Rough figures, taken from calculations and perturbed at random

approximate HSE06 run on wurtzite GaN, nearest-neighbor pair of a silicon atom occupying a gallium site and a F_N substitution finished: fixed-charge binding energy for F_N(+2) + Si_Ga(+1) → F_N–Si_Ga(+3) = -1.17 eV
approximate HSE06 run on 4H-SiC, Al atom occupying a Si site next to F on the C site finished: +2/0 charge-state transition energy above the VBM = 0.83 eV
approximate HSE06 run on α-Al2O3 (R-3c), H_i defect and Ga at a site normally held by Al side by side (remark: Ga_Al–H_i(-3) has rearranged away from the named sites; some electrons of Ga_Al–H_i(-3) may be the host's own; some electrons of Ga_Al(-2) may be the host's own) finished: binding energy (attraction positive) for Ga_Al(-2) + H_i(-1) → Ga_Al–H_i(-3) = -0.47 eV
approximate HSE06 run on baddeleyite (ZrO2), complex of La replacing a Zr atom and Sr on the Zr site (remark: the host may rearrange around La_Zr–Sr_Zr(0); the host may rearrange around La_Zr–Sr_Zr(-1)) finished: 0/-1 ionization level above the VBM = 1.79 eV
approximate HSE06 run on monoclinic HfO2, S on O's site next to Y on Hf's site (remark: S_O–Y_Hf(+7) may not be converged; the host may rearrange around S_O–Y_Hf(+5); S_O–Y_Hf(+5) may not be converged; a level of S_O–Y_Hf may be missing) finished: ε(+7/+5) referenced to the valence band edge = 0.69 eV
approximate r2SCAN run on Sc2O3 (Ia-3), migration of interstitial Br, bixbyite, charge +1 finished: activation energy for migration (in all three dimensions) = 2.02 eV
approximate HSE06 run on InGaZnO4 (P2/m), 1NN complex of one Al atom in place of a host Zn atom with a vacancy left by a missing O atom, an ordered alloy finished: neutral-state association energy = -0.3 eV
approximate HSE06 run on diamond-cubic Ge (Fd-3m), S-on-Ge substitution in the first coordination shell of one Si atom in place of a host Ge atom finished: E(+1/0) − E_VBM = 1.05 eV
approximate HSE06 run on Hf0.5Zr0.5O2 in hafnia's polar orthorhombic form, with Hf and Zr in alternate (001) planes, Sr replacing a Hf atom beside a Sr atom occupying a Hf site (remark: the host may rearrange around Sr_Hf–Sr_Hf(0)) finished: 0/-2 level, VBM-referenced = 0.77 eV
approximate HSE06 run on α-quartz SiO2, H interstitial next to an extra, interstitial H atom (remark: H_i–H_i(+2) is lower with its parts further apart) finished: binding energy of the +2 complex = -1.42 eV
approximate HSE06 run on Si2N2O (Cmc21), complex of the N-on-O substitution and C substituting for N at nearest-neighbour separation finished: ε(-1/-2) referenced to the valence band edge = 3.26 eV
approximate HSE06 run on zinc-blende GaP, substitutional Zn on the Ga site in the first coordination shell of N at a site normally held by P finished: equilibrium binding energy at mid-gap = 0.4 eV